Machine-learning estimates, not calculations

ML-HSE06 predicts that a nearest-neighbor Ga_N–V_Al pair in wurtzite AlN (space group P6_3mc) has an association energy (EF at midgap, positive if bound) of 5.15 eV. ML-estimated HSE06 predicts that Te on Si's site next to interstitial vanadium (V, which isn't a vacancy) in 4H-SiC (space group P63mc) has an association energy (Te_Si^2+ + vanadium_i^2+ → (Te_Si-vanadium_i)^4+, positive if bound) of -1.54 eV. ML-HSE06 gives Ga on O's site next to a vacancy of Si in HfSiO4 (space group I41/amd) an association energy (Ga_O^0 + V_Si^4- → (Ga_O-V_Si)^4-, positive if bound) of 2.31 eV. estimated HSE06 predicts that Mo on the W site neighboring a vanadium interstitial defect in 2H-WSe2 (remark: shallow levels aren't counted) has a (1+/0) thermodynamic transition level below the conduction band edge of 0.21 eV. estimated r2SCAN predicts that He hopping between interstitial positions in zinc-blende InP (+2 charge state) has a migration barrier of 1.03 eV. ML-predicted HSE06 gives a nearest-neighbor F_O–Zr_Mg pair in cubic MgO (space group Fm-3m) an association energy (F_O^1+ + Zr_Mg^2+ → (F_O-Zr_Mg)^3+, positive if bound) of -1.12 eV. surrogate HSE06 predicts that a nearest-neighbor Sb_Zr–Si_Zr pair in monoclinic ZrO2 (space group P2_1/c) has an association energy (Sb_Zr^1- + Si_Zr^2- → (Sb_Zr-Si_Zr)^3-, positive if bound) of -0.06 eV. ML-HSE06 predicts that As on O's site next to Si on Ga's site in InGaZnO4 (space group P2/m) (an ordered alloy) has an association energy (neutral pair from neutral constituents, positive if bound) of 1.42 eV.